Estimates, from a fitted model

# ML-estimated formation enthalpy per atom [eV/atom]; ML-estimated θ_D [K]; ML-estimated thermal conductivity [W/(cm K)]; ML-estimated melting temperature [K]
CsBi: -0.49, 98.6, 0.0069, 841
LiNdF₄: -4.0, 373, 0.0409, 1132
Fe₀.₅₁Cr₁.₄₉O₃: -2.2, 630, 0.091, 2105
Tb₂Cr₃O₁₂: -2.4, 336, 0.0333, 1348
Li₂SO₃: -2.0, 456, 0.0247, 885
HfZr3CoSi2: -0.8, 383, 0.114, 2104
V0.97Nb0.03S1.043: -1.1, 461, 0.060, 2062
LaMn2: -0.03, 215, 0.0341, 1204
Ge₃Rh₄: -0.53, 333, 0.090, 1473
PC: 0.12, 757, 0.96, 1366
BiCl₄: -0.8, 137, 0.0068, 453
erbium oxyfluoride: -4.2, 402, 0.053, 2379
Nd₁.₄₆Y₀.₅₄O₃: -3.8, 385, 0.0418, 2462
K₂CaF₄: -3.5, 366, 0.0329, 1226
K3Al4P5O20: -2.9, 455, 0.0220, 1336
Sr(BH4)2: -0.36, 368, 0.0317, 724